Estimates, from a fitted model

ML-estimated thermal conductivity [W/(m K)]
Sr$_{0.2}$Hg$_{0.8}$Se, 0.428
Ba5Nb2Zn2F24, 1.10
Zn$_{0.58}$Co$_{0.42}$O, 5.7
Zn3B2As3H3F30, 1.19
Ce3BeBi5, 1.83
Pb0.58Sn0.42S, 0.51
CaMoN$_2$, 25.9
In$_3$Ga$_3$BSb$_7$, 3.17
CeAs$_5$S$_{14}$, 1.49
La$_{0.01}$Ca$_{0.994}$Mg$_{0.982}$Fe$_{0.011}$Mn$_{0.003}$C$_2$O$_6$, 5.6
Cs$_3$InAs$_2$, 0.63
Sb3IF10, 0.84
Ba2Si3C2N8, 4.09
Nd$_2$Ge$_2$O$_7$, 2.21
NdCo2As2 [I4/mmm], 12.5
TiCdSe$_3$, 0.90
NiFe$_2$Sn, 28.7
Zr3Cr3Sb4 [I-43d], 2.64
Si$_3$NiAs$_4$, 7.3
CdTe$_3$, 0.65
Nb$_2$Se$_5$, 2.15
RbNiI$_3$, 0.67
NaYSe2, 3.12
Ho$_{1.98}$Sr$_{0.02}$O$_3$, 7.6